Estimates for ideal, clean interfaces

Fm-3m Pd(111) on P-3m1 La2O3(0001); ML-r2SCAN+rVV10 (remark: this method failed a lab check: work of separation); work of separation 1.34 J/m^2
cubic Nb₃Al₂C(110)/cubic Ge(110) interface; ML-r2SCAN+rVV10 (remark: this method failed a lab check: work of separation); work of separation 2.73 J/m^2
D0a Cu₃Al(001)/hexagonal Li₃P(10-10) interface; ML-r2SCAN+rVV10 (remark: this method failed a lab check: work of separation); work of separation 1.33 J/m^2
film of Pd(001) on NaTaO₃(001); ML-r2SCAN+rVV10 (remark: this method failed a lab check: a work of adhesion's change between two substrates); work of separation 1.1 J/m^2
P-421c Pd4Se(100) on R-3c Zr3O(10-11); ML-r2SCAN+rVV10; work of separation 4.64 J/m^2
film of Al₃Sc(111) on CoSi(110); ML-r2SCAN+rVV10 (remark: this method has passed no lab check, and failed one on pairs that react); work of separation 2.62 J/m^2
R-3 MgTiO3(01-12) on R-3m NaHF2(11-20); ML-r2SCAN+rVV10; work of separation 0.96 J/m^2
D0a Cu₃Al(100)/cubic La(100) interface; ML-r2SCAN+rVV10; work of separation 2.47 J/m^2